These calculated values have been blurred a little, so none is exact.

Approximate PBE0 trap level Et − Ev (2+/+) for F on O's site next to Sr on Hf's site in HfO2 (Pca21) (remark: the host may rearrange around F_O–Sr_Hf(+2); the host may rearrange around F_O–Sr_Hf(+1)): 0.5 eV.
For tungsten on the hafnium site next to the oxygen self-interstitial (W(Hf)–Oᵢ) in HZO (Pc, no. 7, atomically ordered alloy), the association energy (W(Hf)•• + Oᵢ′′ → (W(Hf)–Oᵢ)×, energy cost of separating the pair) expected from approximate PBE0 is about 1.15 eV.
Method: approximate PBE0; property: trap level Et − Ev (2+/+); structure: the oxygen vacancy next to the oxygen vacancy (VO–VO) in rutile stannic oxide (remark: at or just beyond a band edge in HSE06); value: 2.99 eV.
In the case of P substituting for Si on the film side of the a-Ti₀.₅₀(Si,Ge)0.50/Si₀.₅Ge₀.₅ contact (site 2, coordinated to 1 Ti, 2 Ge and 2 Si, sample 15), the ΔE_seg (bulk reference) from approximate r2SCAN (VASP, relaxed, k points: 4) is about -0.5 eV.
For C2/m TiO(20-1) on Fmmm Rb2P3(111) (remark: this method failed a lab check: work of separation), the approximate r2SCAN+rVV10 W_sep is 1.40 J/m².
We consider the InAs₀.₃₁₂₅P₀.₆₈₇₅/In₀.₇₅Ga₀.₂₅As₀.₆₂₅P₀.₃₇₅ heterojunction, strained to InP (001), for which the approximate HSE06 + SOC conduction band offset ΔEc (positive if lower in InAs₀.₃₁₂₅P₀.₆₈₇₅) is about -0.2 eV.
With exchange and correlation described by approximate DFT-HSE06, the E(interstitial in GaAs bulk) − E(main interface site) for H as an interstitial at the interface of AlAs on GaAs(001) (1.56×10¹⁴ per cm²) (remark: a nearly equal site gives another shift) is 0.13 eV.
[approximate r2SCAN+rVV10 with HSE06 band edges] The valence band offset ΔEv (positive if lower in AlOCl) for 1L-AlOCl/1L-TeO₂ (remark: this method failed a lab check: barrier for holes) is 2.20 eV.
System: crystalline RuTa on top of amorphous Al₂O₃, interfacial oxygen 2 nm⁻² (remark: a learned potential made the glass); functional: approximate DFT-r2SCAN; work of separation W_sep without relaxation: 3.04 J/m².
The trap level Et − Ev (2+/+) that approximate DFT-r2SCAN assigns to carbon on the gallium site next to indium on the gallium site (CGa–InGa) in gallium(III) nitride is -0.5 eV.
The short answer is that the approximate DFT-HSE06 metastable trap depth Ec − Et (0/-) for the oxygen self-interstitial next to the oxygen self-interstitial (Oᵢ–Oᵢ) in monoclinic hafnia (P2₁/c, no. 14) (remark: O_i–O_i(0) is lower with its parts further apart) is 2.92 eV.
The entry for fluorine on the carbon site next to phosphorus on the carbon site (FC–PC) in 4H-silicon carbide (remark: F_C–P_C(+4) may not be converged) records the approximate DFT-r2SCAN minimum energy found with respect to the nearest pair for charge +4 and defect–defect distance 4.36 Å as about -0.1 eV.
Entry for hafnium on the silicon site next to antisite silicon on the nitrogen sublattice (HfSi–SiN) in β-silicon nitride: approximate DFT-HSE06 association energy (neutral pair from neutral constituents, energy cost of separating the pair) = 0.66 eV.
Approximate DFT-HSE06 predicts the association energy (neutral pair from neutral constituents, energy cost of separating the pair) for oxygen on the carbon site next to phosphorus on the silicon site (OC–PSi) in 4H-silicon carbide to be 1.45 eV.
The entry for hexagonal WSe₂(0001) on a rhombohedral CuAlO₂(011̄2) substrate records the approximate r2SCAN+rVV10 with HSE06 band edges conduction band offset ΔEc (positive if lower in CuAlO₂) as about -1.03 eV.
When the cubic ScRh₃(100)/tetragonal HfH₂(101) interface is treated with approximate r2SCAN+rVV10, the W_sep is 4.7 J/m².
